Approximate values: calculated results with some random noise added.

The (1 0 0) in-plane migration barrier (upper bound) for Mg migration by the vacancy mechanism in HfO2 (P21/c, monoclinic, on Hf's site, paired with a vacancy of Hf, charge -6) (remark: The guest and the vacancy have formal charges of one sign, so they may repel, and be kept together only by the definition), according to approximate r2SCAN, is 2.75 eV.
Based on approximate r2SCAN, the lowest total energy found for defects 4.6 Å apart minus that of the nearest pair in the +1 charge state for a Sn–Sb defect pair (Sn$_{\mathrm{Ge}}$–Sb$_{\mathrm{Si}}$) in zinc-blende Si$_{0.5}$Ge$_{0.5}$ (No. 216, ordered alloy) is estimated at about 0.0 eV.
Q: What is the approximate r2SCAN energy to transfer the dopant from the In$_{0.5}$Al$_{0.5}$As interior to the interface for Cu as an interstitial at the interface of In0.5Al0.5As on In0.5Ga0.5As(001) (1.44×10¹⁴ per cm²)? A: about -0.09 eV.
Approximate r2SCAN with HSE06 band edges predicts the Schottky barrier Φ$_p$ for the Zr$_2$Ga/O-terminated diamond(100) contact (remark: this method failed its lab check) to be 2.20 eV.
Here the complex binding energy (isolated defects minus complex) for Ca$_{\mathrm{La}}^{0}$ + Ca$_{\mathrm{La}}^{+}$ -> (Ca$_{\mathrm{La}}$–Ca$_{\mathrm{La}}$)$^{+}$ for Ca on La's site next to Ca on La's site in rhombohedral LaAlO3 (R-3c) is given by approximate HSE06 as 0.41 eV.
The value we adopt for the approximate HSE06 energy of the highest saddle point for an impurity jump of F migration by the vacancy mechanism in SiO2 (P3221, α-quartz, on O's site, paired with a vacancy of O, charge +1) (remark: r2SCAN's barrier changed by +0.31 eV from the smaller supercell to the larger, so it may not be converged in the cell's size; The r2SCAN search in 72 sites also met a path whose top is at only about 4.1 eV; At the highest saddle the closed shell isn't the lowest electronic state) is 5.24 eV.
Density functional theory with approximate r2SCAN+rVV10 with HSE06 band edges puts the valence-band offset (SnSb$_2$Te$_4$ minus PtSe$_2$) for PtSe$_2$/SnSb$_2$Te$_4$ bilayer (remark: this method failed a lab check: barrier for holes) at about 0.38 eV.
In the approximate r2SCAN description of a solid solution of tantalum in molybdenum at a temperature of 650 K, the E$_{seg}$ at the most stable site is about -0.61 eV.
In the case of the AgMg(110)–TiSi$_2$(001) (C54 type) interface, the W$_{sep}$ from approximate r2SCAN+rVV10 is 2.61 J m⁻².
